These calculated values have been blurred a little, so none is exact.

Next is ZnO (0001) contacted by YCu₅ (remark: this method failed its lab check), where approximate r2SCAN with HSE06 band edges puts the barrier height Φ_Bn at about -0.69 eV.
Approximate r2SCAN+rVV10 with HSE06 band edges puts the barrier height Φ_Bn for PrPt₂ (100) on InVO₄ (011) (remark: this method failed a lab check: a barrier's change between two metals on one substrate; 4f levels left out) at about 1.0 eV.
With exchange and correlation described by approximate r2SCAN with hybrid band edges, the electron barrier from 4H-SiC into Ta₀.₉Zr₀.₁O₂.₄₅ for amorphous Ta0.9Zr0.1O2.45 on 4H-SiC (remark: a learned potential made the glass; this method failed a lab check: barrier for electrons) is about 0.62 eV.
At the approximate r2SCAN+rVV10 with HSE06 band edges level, the barrier height Φ_Bn for PtCoO₂ (0001) on Pd₃P₂S₈ (0001) (remark: this method failed a lab check: a barrier's change between two metals on one substrate) is about 0.8 eV.
When Pd (001) on top of CuAlO₂ (011̄2) is treated with approximate r2SCAN+rVV10 with HSE06 band edges, the barrier height Φ_Bn is 2.43 eV.
For Ga₂AsSb (110) contacted by Ti (remark: this method failed a lab check: a barrier's change between two contacts on one III–V crystal; this method failed a lab check: a barrier's change between two nitrides or other such compounds on Si or Ge), approximate r2SCAN with HSE06 band edges gives the barrier height Φ_Bn as about -0.07 eV.
With approximate r2SCAN+rVV10 with HSE06 band edges, the barrier height Φ_Bn for CoSi₂ (110) on polar orthorhombic ZrO₂ (110) (remark: this method failed a lab check: a barrier's change between two metals on one substrate) is 2.16 eV.
Question: For 4H-SiC (0001̄) contacted by YCu₅ (remark: this method failed its lab check), what is the barrier height Φ_Bn in approximate r2SCAN with HSE06 band edges? Answer: 1.64 eV.
If you need the barrier height Φ_Bn for NiAl (110) on InGaO₃ (112̄0) (remark: this method failed a lab check: a barrier's change between two metals on one substrate), approximate r2SCAN+rVV10 with HSE06 band edges gives about 0.1 eV.
Approximate r2SCAN with HSE06 band edges predicts the barrier height Φ_Bn for diamond (111) contacted by Ti₅Si₃ (remark: this method failed its lab check) to be 4.8 eV.
The approximate r2SCAN+rVV10 with HSE06 band edges number for the barrier height Φ_Bn of Cmcm ScGe2(021) on P-3m1 MgI2(01-11) (remark: this method failed a lab check: a barrier's change between two metals on one substrate) is about 2.31 eV.
Estimated barrier height Φ_Bn for Ni(111) on LaScO3(001) (orthorhombic perovskite structure) (approximate r2SCAN+rVV10 with HSE06 band edges): about 2.02 eV.
The predicted barrier height Φ_Bn for AlGaN₂ (0001̄) contacted by Pt₂Ge (remark: this method failed its lab check), using approximate r2SCAN with HSE06 band edges, is 2.21 eV.
